At the ML-r2SCAN meta-GGA level, TaVCu6 (P4/mmm, #123) shows a Debye temperature of 347 K. According to ML-r2SCAN meta-GGA, Sr8Ni3Ag2 (Cmmm, #65) has a states at the Fermi level of 0.583 per eV per atom.